Within ML-r2SCAN+rVV10, Li1 Pa1 S2 Se1 [P2_1/m, No. 11] is found to have a cohesive energy with spin-orbit coupling of 4.89 eV/atom.
La replacing Ca in Ca2 O7 Ta2 [C2/m, No. 12] was studied in ML-r2SCAN with HSE06 band edges (remark: further charges may be stable), where its transition level below conduction band (+1/0) equals 0.95 eV.